Estimates, from a fitted model

For each compound: ML-estimated Poisson's ratio ν; ML-estimated Debye characteristic temperature [kelvin]; ML-estimated highest zone-center phonon frequency [cm^-1]; ML-estimated polycrystalline bulk modulus [GPa]; ML-estimated formation enthalpy [eV/atom]
GdSi2: 0.30 336 413 91 -0.61
SrY2Al2O7: 0.24 655 750 176 -3.7
Na3Zr2Se4Cl27: 0.26 169 390 11.4 -1.1
HoPS4 [I4_1/amd]: 0.29 280 579 52 -1.2
Sb0.2Sn0.8: 0.34 174 125 47.4 -0.05
Ni2O: 0.35 391 471 179 -0.62
Nb4HCN4: 0.25 619 1038 286 -1.0
Mn2Si2Al: 0.24 592 470 134 -0.32
AlCoF5: 0.23 517 694 68 -3.2
Y2Se3: 0.28 246 224 55 -2.1
ZrPd3S8: 0.28 255 433 43.0 -0.66
GaW4N3: 0.32 388 630 312 -0.25
Zr4TiGeN4: 0.25 539 559 204 -1.7
Nd3Mn2B2N3: 0.26 366 854 131 -1.2
Pr2SrAl2S7: 0.27 314 459 59 -2.0
LiSmF4: 0.31 370 449 77 -4.1